{"formula": "Ca4CN3", "sg": "P2/c", "case": "neutral C vacancy, C-rich", "xc": "ML-DFT-r2SCAN", "E_f [eV]": 1.29}
{"formula": "La2CoBi", "sg": "Pnma", "case": "neutral La vacancy, La-rich", "xc": "ML-r2SCAN+rVV10", "E_f [eV]": 2.46}
{"formula": "Ti2In2N", "sg": "R-3m", "case": "neutral In vacancy, In-rich", "xc": "ML-DFT-r2SCAN", "E_f [eV]": 1.44}
{"formula": "Y2Sc16Ag", "sg": "R3m", "case": "neutral Ag vacancy, Ag-rich", "xc": "ML-DFT-r2SCAN", "E_f [eV]": 1.73}
{"formula": "ZrSr2O4", "sg": "Pbam", "case": "v_{Sr}⁰ center, Sr-rich", "xc": "ML-DFT-r2SCAN", "E_f [eV]": 8.93}
{"formula": "SiAg12SnW3O19", "sg": "C2/c", "case": "v_{O}⁰ center, O-rich", "xc": "ML-DFT-r2SCAN", "E_f [eV]": 2.64}
{"formula": "Cu6La4CaS10", "sg": "P-1", "case": "v_{Cu}⁰ center, Cu-rich", "xc": "ML-r2SCAN+rVV10", "E_f [eV]": 0.40}
{"formula": "RuMo5V6", "sg": "Cmmm", "case": "Va_{Ru}⁰ center, Ru-rich", "xc": "ML-DFT-r2SCAN", "E_f [eV]": 3.71}